All values below are estimates from a machine-learned model of what the named method would give, not calculations or measurements. Some random noise has been added.

Density functional theory with ML-predicted r2SCAN puts the segregation energy (minimum dopant energy over interface sites minus its energy within the semiconductor) for the Hf5Ge3/Si(001) interface with one Hf atom in an interstitial position (remark: an idealized interface) at -3.1 eV.
The ML-predicted HSE06 value of the pairwise binding energy for the first-neighbour pair formed by the S interstitial and an extra Fe atom between lattice sites in α-quartz SiO2 (remark: all defects neutral) is 3.9 eV.
The short answer is that the ML-predicted HSE06 binding energy (neutral pair relative to its separate neutral parts, positive if bound) for a complex of one vanadium atom in place of a host Ti atom and a single Nb atom replacing Ti at nearest-neighbour separation in rutile TiO2 is about 0.66 eV.
The table lists the ML-predicted r2SCAN interface segregation energy (lowest-energy interface site minus semiconductor bulk site) for an interstitial F atom sitting between the amorphous Y0.6B0.4O1.5 film and the Si(001) surface (remark: an idealized interface; a learned potential made the glass) as -2.8 eV.
We report the ML-predicted r2SCAN interface segregation energy for substitutional Sn located at the SiGe3(001)/amorphous Hf0.7Ga0.3O1.85 boundary (remark: an idealized interface; a learned potential made the glass) as 0.3 eV.
The ML-predicted r2SCAN+rVV10 functional places the separation energy per unit area (after relaxation, impurity kept on the side that minimizes the energy) for the RuAl(110)-on-α-MoB-type WB(112) interface carrying 7.8e14 atoms/cm² of F (remark: this method has passed no lab check, and failed one on pairs that react) at 0.77 J/m2.
Property: dopant segregation energy (positive if the dopant prefers the semiconductor interior to every interface site); system: one B atom in place of a host Si atom at the buried interface of Ta (bcc)-covered Si(110) (remark: an idealized interface); ML-predicted r2SCAN value: -0.2 eV.
System: substitutional Mg on the Si site sitting between the Pb film and the Si(001) surface (remark: an idealized interface); functional: ML-predicted r2SCAN; dopant segregation energy: about -2.41 eV.
Here the defect-defect binding energy for an interstitial Ag atom as a nearest neighbour of N on a host lattice site in Ge (remark: all defects neutral) is given by ML-predicted HSE06 as 1.2 eV.
According to ML-predicted HSE06, the incremental interstitial binding energy for the defect in Ge (Fd-3m) made by adding one Cu atom in an interstitial position to a vacancy decorated with one In on adjacent substitutional sites (remark: all defects neutral) equals about 2.80 eV.
